ML-r2SCAN+SOC gives triclinic KRbTa2P4O16 (space group P-1) a spin-splitting energy ΔE (CB) of 0.0 meV.
ML-r2SCAN+SOC predicts that Cs7O2I2Cl (space group I4/mmm) has a spin-splitting energy ΔE (CB) of 0.0 meV.
ML-r2SCAN+SOC gives tetragonal Li2KPSe4 (space group I-42m) a spin-splitting energy ΔE (CB) of 0.0 meV.
ML-r2SCAN+SOC predicts that triclinic C18H24N4O8Se2 (space group P-1) has a spin-splitting energy ΔE (CB) of 0.0 meV.
ML-r2SCAN+SOC predicts that monoclinic CsRbSiPb (space group C2/c) has a spin-splitting energy ΔE (CB) of 0.0 meV.
ML-r2SCAN+SOC gives trigonal NiScGaF6 (space group P312) a spin-splitting energy ΔE (CB) of 0.8 meV.
ML-r2SCAN+SOC gives monoclinic RbNaBeI4 (space group P2_1/m) a spin-splitting energy ΔE (CB) of 0.0 meV.
ML-r2SCAN+SOC gives Ba2YTaO6 (space group P21/c) a spin-splitting energy ΔE (CB) of 0.0 meV.
ML-r2SCAN+SOC predicts that monoclinic YAgTeO (space group P2_1/c) has a spin-splitting energy ΔE (CB) of 0.0 meV.
ML-r2SCAN+SOC gives cubic potassium bromoplatinate (space group Fm-3m) a spin-splitting energy ΔE (CB) of 0.0 meV.
ML-r2SCAN+SOC gives triclinic K4In2S5 (space group P-1) a spin-splitting energy ΔE (CB) of 0.0 meV.
ML-r2SCAN+SOC gives monoclinic C12H14N4O2 (space group P2_1/c) a spin-splitting energy ΔE (CB) of 0.0 meV.
ML-r2SCAN+SOC predicts that triclinic C17H16Ge2Sn3 (space group P-1) has a spin-splitting energy ΔE (CB) of 0.0 meV.
ML-r2SCAN+SOC predicts that trigonal Cs2RuCdH6 (space group P-3m1) has a spin-splitting energy ΔE (CB) of 0.0 meV.
ML-r2SCAN+SOC predicts that monoclinic Cs2TaSCl5 (space group C2/c) has a spin-splitting energy ΔE (CB) of 0.0 meV.
ML-r2SCAN+SOC predicts that orthorhombic CuInHfSe2S (space group Cmcm) has a spin-splitting energy ΔE (CB) of 0.0 meV.